Machine-learning estimates, not calculations

Q: What does estimated r2SCAN+rVV10 give for a D03 triiron silicide (100)/cubic lead titanate (100) junction (remark: this method failed a lab check: work of separation)?
A: The work of separation is 3.13 J/m2.